Machine-learning estimates for possibly hypothetical materials (not first-principles results):

We ran ML-r²SCAN on Li2TbGdTe4 (P3m1) and found that its high-frequency dielectric constant ε_∞ (r2SCAN) is 6.96.
We ran ML-HSE06 on Ca2Pt3O8 (R-3m) and found that its clamped-ion dielectric permittivity ε(∞) is 4.72.
When monoclinic Eu14 O36 Te5 (C2, No. 5) is calculated with ML-HSE06, the clamped-ion dielectric permittivity ε(∞) is 3.93.
When rhombohedral Ba3 Nd4 O9 (R32, No. 155) is calculated with ML-r²SCAN, the clamped-ion dielectric permittivity ε(∞) is 4.05.
We ran ML-HSE06 on Fe2P-type barium diiodide and found that its clamped-ion dielectric permittivity ε(∞) is 4.17.
When monoclinic Ge1 Li3 Se2 Te1 (P21/c, No. 14) is calculated with ML-r2SCAN and r2SCAN+rVV10, the clamped-ion dielectric permittivity ε(∞) is 5.47.
We ran ML-r2SCAN+U and HSE06 on orthorhombic Co1 O5 Rh1 Sr2 (Cmc21, No. 36) and found that its clamped-ion dielectric permittivity ε(∞) is 5.02.
We ran ML-r2SCAN+U and HSE06 on Pb3CuO4 (I4/mmm) and found that its clamped-ion dielectric permittivity ε(∞) is 6.50.
We ran ML-r2SCAN+U and HSE06 on monoclinic F5 Fe1 Sr1 (P21/c, No. 14) and found that its clamped-ion dielectric permittivity ε(∞) is 2.30.
We ran ML-r²SCAN on tetragonal Bi2 Br1 O4 Tb1 (P4/mmm, No. 123) and found that its clamped-ion dielectric permittivity ε(∞) is 5.36.
When hexagonal ordered WSe1.5S0.5 (P-6m2, No. 187) is calculated with ML-r2SCAN and r2SCAN+rVV10, the clamped-ion dielectric permittivity ε(∞) is 11.7.
We ran ML-HSE06 on trigonal Co8 O20 P3 V1 (P-31m, No. 162) and found that its clamped-ion dielectric permittivity ε(∞) is 4.38.
When monoclinic anhydrous calcium sulfate (CaSO4) (P21/c, No. 14) is calculated with ML-r²SCAN, the high-frequency dielectric constant ε_∞ (r2SCAN) is 2.70.
When monoclinic Ca1 O8 P2 Ru1 (C2/m, No. 12) is calculated with ML-r2SCAN and HSE06, the clamped-ion dielectric permittivity ε(∞) is 3.47.
When orthorhombic Ge1 O5 Sc2 (Pnnm, No. 58) is calculated with ML-r²SCAN, the high-frequency dielectric constant ε_∞ (r2SCAN) is 3.49.
When paraelectric dipotassium selenate is calculated with ML-HSE06, the clamped-ion dielectric permittivity ε(∞) is 2.33.
When monoclinic Ba2 Ge3 O8 (C2/m, No. 12) is calculated with ML-r²SCAN, the clamped-ion dielectric permittivity ε(∞) is 3.55.
When tetragonal Ag1 Al2 Li1 S4 (I-4, No. 82) is calculated with ML-r²SCAN, the high-frequency dielectric constant ε_∞ (r2SCAN) is 4.63.
When hexagonal scandium trihydroxide (Sc(OH)3) (P63/m, No. 176) is calculated with ML-r²SCAN, the clamped-ion dielectric permittivity ε(∞) is 3.26.
When AgCoCrF6 (P-31c) is calculated with ML-r2SCAN+U and HSE06, the clamped-ion dielectric permittivity ε(∞) is 2.41.
We ran ML-r²SCAN on orthorhombic O6 Sb2 Tl2 (Immm, No. 71) and found that its clamped-ion dielectric permittivity ε(∞) is 4.55.
We ran ML-r2SCAN0 on rhombohedral Ag15 Al15 Hg2 O32 (R-3m, No. 166) and found that its clamped-ion dielectric permittivity ε(∞) is 4.49.
We ran ML-r2SCAN+U and HSE06 on monoclinic Bi1 Ca2 Cr1 O6 (P21/m, No. 11) and found that its clamped-ion dielectric permittivity ε(∞) is 4.81.
We ran ML-HSE06 on orthorhombic Ge1 Ni4 O8 Ti1 (Immm, No. 71) and found that its clamped-ion dielectric permittivity ε(∞) is 4.54.